Approximate values: calculated results with some random noise added.

Using approximate r2SCAN with HSE06 band edges, we find that the Schottky barrier height for holes for PdH on Ge(110) (remark: this method failed its lab check) is -0.47 eV.
The table lists the approximate HSE06 (+1/0) donor level above the valence band for a beryllium–vacancy defect pair (Be$_\text{Al}$–V$_\text{N}$) in wurtzite aluminum nitride as about 2.0 eV.
Note on a titanium–nitrogen defect pair (Ti$_\text{Hf}$–N$_\text{i}$) in baddeleyite-type hafnia (remark: Ti_Hf–N_i can rearrange into a lower defect): (+3/+2) triple donor level above the valence band with approximate HSE06 is about 1.6 eV.
With exchange and correlation described by approximate r2SCAN+rVV10 with HSE06 band edges, the electron barrier from GaGeTe into HfNBr for monolayer HfNBr stacked on monolayer GaGeTe is -0.1 eV.
